Properties predicted by machine learning for known or invented materials (not calculations).

With ML-r²SCAN, we obtain for the tetragonal As4BeGa2Sn(100) surface (I-4, #82) an ionization energy of 5.07 eV.

Calculations on the interchange of one Ge atom and one Hf atom in triclinic Ge2Hf2O18RuSiZn6 (P1, #1) (charge: 0) with ML-r²SCAN yield a defect formation energy E_form of a closely spaced antisite pair of 0.70 eV.

Calculations on AuCu in contact with GaN(0001) with ML-r2SCAN with HSE06 band edges (remark: this method failed a lab check) yield an Ec − EF at the interface of 0.97 eV.

With ML-r²SCAN, we obtain for BaGeTeO6 (P312) a lattice contribution to the thermal conductivity at 300 K (directional average, single isotope per element, r2SCAN + BTE) of 8.2 W/m-K.